{"formula": "(210) HgNiGe₂O₆ surface", "sg": "P1", "xc": "ML-r2SCAN meta-GGA", "ionization energy [eV]": 6.72}